Values estimated by a neural network for materials that may not exist

We ran ML-r2SCAN on P6TeO12 (space group R-3) and found that its vibrational Helmholtz free energy at 100 K is 88 meV per atom.
We ran ML-r2SCAN on Sc2HfIrO8 (space group Cmmm) and found that its vibrational Helmholtz free energy at 100 K is 67 meV per atom.
When Ca5V2Si17N29 (space group P222) is calculated with ML-r2SCAN, the vibrational Helmholtz free energy at 100 K is 101 meV per atom.
When ordered Mg0.5Zn0.5S (space group P-4) is calculated with ML-r2SCAN+rVV10, the vibrational Helmholtz free energy at 100 K is 40 meV per atom.